These calculated values have been blurred a little, so none is exact.

The E_seg (relative to bulk Si0.5Ge0.5) obtained with approximate r2SCAN for an interfacial As_Ge or As_Si defect in the Si0.5Ge0.5/Si(001) heterostructure (0.84 x 10^14 cm^-2) (remark: the alloy is an ordered stand-in) is about -0.05 eV.
As for Tl_Ge or Tl_Si at the Ge/Si(001) interface (0.84 x 10^14 cm^-2), the ΔE_seg (bulk Ge → interface) with approximate r2SCAN comes out at 0.1 eV.
For substitutional In on the Al or Ga site at the Al0.25Ga0.75N/GaN(0001) heterointerface (2.85 x 10^14 cm^-2), we find the approximate r2SCAN E_seg (relative to bulk Al0.25Ga0.75N) to be 0.0 eV.
Approximate HSE06 predicts the ΔE_seg (bulk Ge → interface) for In_Ge or In_Si at the Ge/Si(111) interface (1.95 x 10^14 cm^-2) to be 0.0 eV.
The E_seg (relative to bulk Si0.75Ge0.25) for the lithium interstitial defect at the interface formed by Si0.75Ge0.25 on the (110) face of silicon (0.6 x 10^14 cm^-2) (remark: the alloy is an ordered stand-in), according to approximate r2SCAN, is 0.0 eV.
For the Ge/Si(110) heterojunction with Br incorporated interstitially at the interface (1.59 x 10^14 cm^-2) (remark: another sort of site lies lower), the ΔE_seg (bulk Ge → interface) at the approximate HSE06 level of theory is about -0.04 eV.
The ΔE_seg (bulk Si → interface) for S in place of Ge or Si at the interface of Si0.75Ge0.25 on Si(110) (1.19×10¹⁴ per cm²) (remark: the alloy is an ordered stand-in), according to approximate r2SCAN, is -0.04 eV.
The approximate r2SCAN prediction for the E_seg (relative to bulk In0.5Ga0.5P) of substitutional Sn on the Ga or In site at the In0.5Ga0.5P/GaAs(001) heterointerface (1.56 x 10^14 cm^-2) is about 0.0 eV.
Result for Mg in place of Al or Ga at the interface of AlAs on GaAs(001) (0.78×10¹⁴ per cm²), approximate r2SCAN level, E_seg (relative to bulk AlAs): -0.14 eV.
The entry for Li as an interstitial at the interface of Ge on Si0.25Ge0.75(001) (1.59×10¹⁴ per cm²) (remark: the alloy is an ordered stand-in) records the approximate r2SCAN ΔE_seg (bulk Ge → interface) as about -0.02 eV.
The value we adopt for the approximate r2SCAN E_seg (relative to bulk GaAs) of substitutional Ge on the Ga or In site at the In0.25Ga0.75As/GaAs(001) heterointerface (1.56 x 10^14 cm^-2) is -0.05 eV.
The predicted E_seg (relative to bulk Al0.5Ga0.5As) for substitutional Ge on the Al or Ga site at the Al0.5Ga0.5As/GaAs(001) heterointerface (0.78 x 10^14 cm^-2), using approximate r2SCAN, is about -0.01 eV.
